Surrogate-model predictions

compound  symmetry  case  theory  migration barrier [eV]
wurtzite beryllium monoxide  No. 186  diffusion of the Cl_O-V_O complex, q = +1  ML-estimated HSE06 hybrid DFT  4.97
rutile tin(IV) oxide  No. 136  Hf interstitial migration, q = +2  surrogate r2SCAN meta-GGA  1.79
diamond-cubic carbon  No. 227  diffusion of the Re_C-V_C complex, q = -2  ML-HSE06 hybrid DFT  7.54
α-quartz silicon(IV) oxide  No. 154  diffusion of the Se_O-V_O complex, q = 0  ML-predicted r2SCAN meta-GGA  4.95
HfZrO4  Pc  Ar migration by the interstitial mechanism, ordered ferroelectric, charge 0  ML-HSE06 hybrid DFT  1.47
Cu  Fm-3m  Se migration by the vacancy mechanism, fcc, on Cu's site, paired with a vacancy of Cu  ML-estimated r2SCAN meta-GGA  0.83
rutile titanium(IV) oxide  No. 136  Sc interstitial migration, q = +3  estimated HSE06 hybrid DFT  0.63
diamond-cubic germanium  No. 227  diffusion of the Ni_Ge-V_Ge complex, q = 0  ML-HSE06 hybrid DFT  1.03
bixbyite diindium trioxide  No. 206  Re interstitial migration, q = +2  ML-predicted r2SCAN meta-GGA  1.56
GeO2  P42/mnm  Sr migration by the vacancy mechanism, rutile, on Ge's site, paired with a vacancy of Ge, charge -6  estimated r2SCAN meta-GGA  2.73
zinc-blende ZnTe  No. 216  Ti interstitial migration, q = 0  surrogate r2SCAN meta-GGA  1.13
wurtzite zinc monoxide  No. 186  Mn interstitial migration, q = +3  ML-HSE06 hybrid DFT  0.95
cuprite red copper oxide  No. 224  Co interstitial migration, q = +1  ML-HSE06 hybrid DFT  0.62
hexagonal boron nitride  No. 194  Nb interstitial migration, q = 0  ML-estimated r2SCAN meta-GGA  0.5
zinc-blende gallium monoarsenide  No. 216  Hf interstitial migration, q = +2  surrogate HSE06 hybrid DFT  1.82
fluorite-type calcium difluoride  No. 225  B interstitial migration, q = +1  ML-estimated r2SCAN meta-GGA  0.97